{"formula": "Mg₈HfSn₇N₁₆", "sg": "#166", "xc": "ML-r²SCAN", "bulk modulus B0 [GPa]": 182}
{"formula": "Y₅RuIr₄", "sg": "#123", "xc": "ML-r²SCAN", "bulk modulus B0 [GPa]": 135}
{"formula": "AgBiO₂", "sg": "#15", "xc": "ML-r2SCAN+rVV10", "bulk modulus B0 [GPa]": 42}
{"formula": "YNi₃N₃", "sg": "#139", "xc": "ML-r²SCAN", "bulk modulus B0 [GPa]": 175}
{"formula": "zinc chromate(VI) (ZnCrO₄)", "sg": "#18", "xc": "ML-r2SCAN+U", "bulk modulus B0 [GPa]": 60}
{"formula": "Ca2Li3AgAs4", "sg": "P-4m2", "xc": "ML-r²SCAN", "bulk modulus B0 [GPa]": 52}
{"formula": "Ti₄Nb₄W₅CN₁₀", "sg": "#166", "xc": "ML-r²SCAN", "bulk modulus B0 [GPa]": 338}
{"formula": "Li₂Ca₃O₅", "sg": "#164", "xc": "ML-r²SCAN", "bulk modulus B0 [GPa]": 94}
{"formula": "La₂Ir₄As₃Sr", "sg": "#115", "xc": "ML-r²SCAN", "bulk modulus B0 [GPa]": 131}
{"formula": "Y5Si2Bi", "sg": "I4/mcm", "xc": "ML-r²SCAN", "bulk modulus B0 [GPa]": 65}
{"formula": "BaCuUS₄", "sg": "#11", "xc": "ML-r²SCAN", "bulk modulus B0 [GPa]": 51}
{"formula": "melilite-type Ca₂MgGe₂O₇", "xc": "ML-r²SCAN", "bulk modulus B0 [GPa]": 84}
{"formula": "Zn₂SbO₂N", "sg": "#36", "xc": "ML-r2SCAN+rVV10", "bulk modulus B0 [GPa]": 81}
{"formula": "NbRhTe", "sg": "Cmcm", "xc": "ML-r²SCAN", "bulk modulus B0 [GPa]": 49}
{"formula": "ScBe₃Al₈Ni₂", "sg": "#63", "xc": "ML-r²SCAN", "bulk modulus B0 [GPa]": 114}
{"formula": "Mn₅Ga₂B₂", "sg": "#64", "xc": "ML-r²SCAN", "bulk modulus B0 [GPa]": 114}
{"formula": "La₂RuGa₆", "sg": "#225", "xc": "ML-PBEsol", "bulk modulus B0 [GPa]": 87}
{"formula": "La₈Ga₃₂Ni₁₆Ir₇Rh", "sg": "#8", "xc": "ML-r²SCAN", "bulk modulus B0 [GPa]": 124}
{"formula": "CaSc₁₁Ag₂₄", "sg": "#5", "xc": "ML-r²SCAN", "bulk modulus B0 [GPa]": 89}
{"formula": "Zn₂In₂O₅", "sg": "#46", "xc": "ML-r²SCAN", "bulk modulus B0 [GPa]": 151}
{"formula": "ordered Ge₁.₅Si₀.₅Ag₃", "sg": "#146", "xc": "ML-r2SCAN+rVV10", "bulk modulus B0 [GPa]": 85}
{"formula": "CdMgO2", "sg": "I-42d", "xc": "ML-r2SCAN+rVV10", "bulk modulus B0 [GPa]": 120}
{"formula": "BaCa7CdCu3", "sg": "P63mc", "xc": "ML-r²SCAN", "bulk modulus B0 [GPa]": 24}
{"formula": "LiMgCu2O3", "sg": "P312", "xc": "ML-r²SCAN", "bulk modulus B0 [GPa]": 126}
{"formula": "Sr₉La₂Y₆Mg₃N₁₆", "sg": "#146", "xc": "ML-r²SCAN", "bulk modulus B0 [GPa]": 94}
{"formula": "Zr₃Au₄Zn", "sg": "#166", "xc": "ML-r²SCAN", "bulk modulus B0 [GPa]": 140}
{"formula": "NbPdCu", "sg": "#187", "xc": "ML-r²SCAN", "bulk modulus B0 [GPa]": 194}
{"formula": "Ti₄IrC₂", "sg": "#63", "xc": "ML-r²SCAN", "bulk modulus B0 [GPa]": 216}
{"formula": "Yb3Ni6Sn2", "sg": "P4/mnc", "xc": "ML-r²SCAN", "bulk modulus B0 [GPa]": 99}
{"formula": "LiMg₃Zr₄As₈", "sg": "#115", "xc": "ML-r²SCAN", "bulk modulus B0 [GPa]": 87}
{"formula": "RuSb", "sg": "#194", "xc": "ML-PBEsol", "bulk modulus B0 [GPa]": 174}
{"formula": "Na2Hf6Sb9", "sg": "P-31m", "xc": "ML-r²SCAN", "bulk modulus B0 [GPa]": 35}